Neither calculated nor measured, every value below is a machine-learned model's estimate of what the named method would find. Some random noise has been added.

This section concerns a complex of Al substituting for Si and interstitial Au at nearest-neighbour separation in SiGe, whose pair binding energy (neutral charge states, negative if unbound) in ML-HSE06 is about 1.3 eV.
In the ML-HSE06 description of interstitial Fe next to Te on the O sublattice in GeO2 (P3121) (remark: all defects neutral), the pair binding energy is -0.28 eV.
Method: ML-HSE06; property: overall cluster binding energy (all species neutral, positive when more stable than the fully separated parts); structure: a complex of one vacancy and three As and one Se on adjoining lattice sites in germanium; value: 7.0 eV.
Our ML-HSE06 estimate of the trapping energy (energy released when the neutral cluster binds one more neutral interstitial) for one Zr atom in an interstitial position trapped by a vacancy decorated with two Se on adjacent substitutional sites in Ge (Fd-3m) is 2.5 eV.
Method: ML-r2SCAN+rVV10; property: work of adhesion (energy per area to part the interface into relaxed surfaces, leaving the impurity where the energy is lower); structure: Ba(110) on MgO(001) (rock salt structure) with an amount of N equivalent to 1.83 ML between them (remark: this method failed a lab check: a work of adhesion's change between two substrates); value: 0.39 J/m².
Note on a single CSn3V defect in germanium: cluster binding energy (isolated neutral vacancy and dopants minus the neutral cluster) with ML-HSE06 is 1.7 eV.
Entry for a single Sn atom replacing Si at the plane of contact between PdSn3 and Si(110) (remark: an idealized interface): ML-r2SCAN interface segregation energy (referenced to the dopant inside the semiconductor, negative if the best interface site attracts it) = -0.26 eV.
The entry for monolayer MoTe2 in which a vacant Mo site has captured an adsorbed Zr atom records the ML-HSE06 binding energy (neutral pair relative to its separate neutral parts, positive if bound) as about 4.5 eV.
